These calculated values have been blurred a little, so none is exact.

Question: For the Be–vacancy pair moving on the Zn sublattice in Se1 Zn1 (F-43m, cubic, zinc-blende, -2 charge state), what is the migration barrier (in all three dimensions) in approximate HSE06? Answer: 1.9 eV.
For Na migration by the interstitial mechanism in GaSb (F-43m, zinc-blende, charge +1), the migration barrier (in all three dimensions) at the approximate HSE06 level of theory is 1.2 eV.
The approximate r²SCAN functional places the migration barrier (in all three dimensions) for Cl migration by the vacancy mechanism in Sc2O3 (Ia-3, bixbyite, on O's site, paired with a vacancy of O, charge +3) at 2.24 eV.
The entry for N diffusing interstitially in Hf1 O2 (P21/c, monoclinic, monoclinic, +3 charge state) records the approximate HSE06 migration barrier (within the (1 0 0) plane) as about 1.06 eV.
Estimated migration barrier (in all three dimensions) for Al diffusing interstitially in Ga1 P1 (F-43m, cubic, zinc-blende, +1 charge state) (approximate HSE06): 1.2 eV.
In the approximate r²SCAN description of Ti diffusing interstitially in N4 Si3 (P63/m, hexagonal, β-phase, +2 charge state, unpaired electrons: 2), the migration barrier (along [0 0 1]) is about 0.7 eV.
The migration barrier (in all three dimensions) that approximate r²SCAN assigns to Mo migration by the vacancy mechanism in Ag (Fm-3m, fcc, on Ag's site, paired with a vacancy of Ag) is 1.2 eV.
The short answer is that the approximate HSE06 migration barrier (in all three dimensions) for K diffusing interstitially in O2 Ti1 (I41/amd, tetragonal, anatase, +1 charge state) is about 0.1 eV.
In this work, the migration barrier (in all three dimensions) for Li diffusing interstitially in As1 Ga1 (F-43m, cubic, zinc-blende, +1 charge state) at the approximate HSE06 level is about 0.50 eV.
The value we adopt for the approximate r²SCAN migration barrier (in all three dimensions) of Mo diffusing interstitially in Se1 Zn1 (F-43m, cubic, zinc-blende, +3 charge state, unpaired electrons: 3) is about 1.18 eV.
Within the approximate HSE06 approximation, the migration barrier (in all three dimensions) for Ru diffusing interstitially in In2 O3 (Ia-3, cubic, bixbyite, +4 charge state, unpaired electrons: 2) (remark: The lowest form's or the saddle's largest moves, in the smaller cell and then in HSE06, add up to over 0.8 Å, so HSE06's value is less sure) takes the value 1.61 eV.
Property: migration barrier (in all three dimensions); system: Ag migration by the vacancy mechanism in Ta (Im-3m, bcc, on Ta's site, paired with a vacancy of Ta); approximate r²SCAN value: 1.2 eV.
